Estimated by a model fitted to DFT

Q: What does ML-estimated r2SCAN+rVV10 give for chromium dioxide (100) (P4$_{2}$/mnm) on a Cu$_{3}$Au(110) (Pm-3m) substrate?
A: The work of separation per unit area is 1.95 J/m^2.

Task: estimate the ML-estimated r2SCAN+rVV10 result for I4/mcm Fe2B(211) on Fm-3m Co(110).
Answer: work of separation per unit area 4.47 J/m^2

Task: estimate the ML-estimated r2SCAN+rVV10 result for silver aluminum telluride (101) (I-42d) on a Li$_{2}$AgSb(110) (F-43m) substrate.
Answer: work of separation per unit area 0.64 J/m^2

Q: What does ML-estimated r2SCAN+rVV10 give for tantalum nitride (10-10) (P-6m2) on a PdP$_{2}$O$_{6}$(010) (Pmna) substrate (remark: this method failed a lab check: work of separation)?
A: The work of separation per unit area is 1.11 J/m^2.

Task: estimate the ML-estimated r2SCAN+rVV10 result for ruthenium(10-10) (P6$_{3}$/mmc) on an aluminum phosphide (100) (F-43m) substrate (remark: this method failed a lab check: work of separation).
Answer: work of separation per unit area 3.37 J/m^2

Task: estimate the ML-estimated r2SCAN+rVV10 result for Nb$_{4}$O$_{5}$(100) (P4$_{2}$/nmc) on a platinum(111) (Fm-3m) substrate.
Answer: work of separation per unit area 4.63 J/m^2

Task: estimate the ML-estimated r2SCAN+rVV10 result for P63/mmc MoSe2(0001) on Fd-3m Ge(100).
Answer: work of separation per unit area 0.46 J/m^2

Q: What does ML-estimated r2SCAN+rVV10 give for lanthanum scandate (100) covered by bismuth(0001) (remark: this method failed a lab check: a work of adhesion's change between two substrates)?
A: The interface separation energy is 0.44 J/m^2.

Q: What does ML-estimated r2SCAN+rVV10 give for yttrium tantalate (−111) covered by tin(100) (remark: this method failed a lab check: a work of adhesion's change between two substrates)?
A: The interface separation energy is 0.4 J/m^2.

Q: What does ML-estimated r2SCAN+rVV10 give for P6/mmm ThNi2(0001) on Pnnm Ti2Se(010)?
A: The work of separation per unit area is 3.61 J/m^2.

Task: estimate the ML-estimated r2SCAN+rVV10 result for Cc Ga2Se3(010) on Cmcm La3TaO7(001).
Answer: work of separation per unit area 1.21 J/m^2

Q: What does ML-estimated r2SCAN+rVV10 give for titanium monosilicide (110) (Pnma) on a chromium antimonide (0001) (P6$_{3}$/mmc) substrate?
A: The work of separation per unit area is 2.37 J/m^2.

Task: estimate the ML-estimated r2SCAN+rVV10 result for copper aluminum disulfide (101) (I-42d) on a molybdenum disulfide (0001) (R3m) substrate.
Answer: work of separation per unit area 0.27 J/m^2

Task: estimate the ML-estimated r2SCAN+rVV10 result for rock salt-type tantalum nitride (001) covered by palladium(001) (remark: this method has passed no lab check, and failed one on pairs that react).
Answer: interface separation energy 3.73 J/m^2

Q: What does ML-estimated r2SCAN+rVV10 give for cobalt disilicide (111) (Fm-3m) on a cobalt(111) (Fm-3m) substrate?
A: The work of separation per unit area is 4 J/m^2.

Task: estimate the ML-estimated r2SCAN+rVV10 result for scandium monoselenide (100) (Fm-3m) on a potassium sulfate (001) (Pnma) substrate (remark: this method failed a lab check: work of separation).
Answer: work of separation per unit area 0.33 J/m^2